# Properties predicted by machine learning for possibly hypothetical materials (not simulated directly)

With ML-r2SCAN+U+rVV10, we obtain for CsKRbMn2Cl7 [P2221, #17] (at 300 K) a frequency below which heat is carried (50%) of 28.7 cm-1.
With ML-r2SCAN+rVV10, we obtain for WRh2F [Pmmn] a net moment of 0.000 μB per atom.
Calculations on BaRhBiZn [P4/nmm, #129] with ML-r2SCAN+rVV10 yield a cohesive energy with spin-orbit coupling of 3.35 eV/atom.
Calculations on HfCr2Al5 [I4/mmm, #139] with ML-r2SCAN yield a reflectance (650 nm) of 55.3 %.